Machine-learning estimates, not calculations

With estimated r2SCAN+rVV10, we obtain for orthorhombic NiSi(111) on top of tetragonal BPO4(100) (remark: this method failed a lab check: work of separation) a work of separation of 0.55 J/m².